{"compound": "Rh2Si on 3C-SiC(001)", "method": "ML-r²SCAN with HSE06 band edges", "remark": "this method failed a lab check", "n-type SBH [eV]": 0.71}
{"compound": "NiGa/AlN(0001) contact", "method": "ML-r²SCAN with HSE06 band edges", "remark": "this method failed a lab check", "n-type SBH [eV]": 2.68}
{"compound": "IrSn2/6H-SiC(000-1) contact", "method": "ML-r²SCAN with HSE06 band edges", "remark": "this method failed a lab check", "n-type SBH [eV]": 1.24}
{"compound": "MgEr/GaAs(110) contact", "method": "ML-r²SCAN with HSE06 band edges", "remark": "this method failed a lab check; 4f levels left out", "n-type SBH [eV]": 0.48}
{"compound": "TaPt3/α-Ga2O3(0001) contact", "method": "ML-r²SCAN with HSE06 band edges", "remark": "this method failed a lab check", "n-type SBH [eV]": 0.94}
{"compound": "LaS/GaN(0001) contact", "method": "ML-r²SCAN with HSE06 band edges", "remark": "this method failed a lab check", "n-type SBH [eV]": 0.26}
{"compound": "YSn3 on AlSb(001)", "method": "ML-r²SCAN with HSE06 band edges", "remark": "this method failed a lab check", "n-type SBH [eV]": 0.65}
{"compound": "HfSi2/GaN(10-10) contact", "method": "ML-r²SCAN with HSE06 band edges", "remark": "this method failed a lab check", "n-type SBH [eV]": 0.61}
{"compound": "Nb5Si3/ZnTe(001) contact", "method": "ML-r²SCAN with HSE06 band edges", "remark": "this method failed a lab check", "n-type SBH [eV]": 1.36}
{"compound": "Nb3Au on AlGaN2(000-1)", "method": "ML-r²SCAN with HSE06 band edges", "remark": "this method failed a lab check", "n-type SBH [eV]": 1.80}
{"compound": "SrSi/AlN(10-10) contact", "method": "ML-r²SCAN with HSE06 band edges", "remark": "this method failed a lab check", "n-type SBH [eV]": 2.23}
{"compound": "Zr5Pb3/InAlP2(001) contact", "method": "ML-r²SCAN with HSE06 band edges", "remark": "this method failed a lab check", "n-type SBH [eV]": 0.96}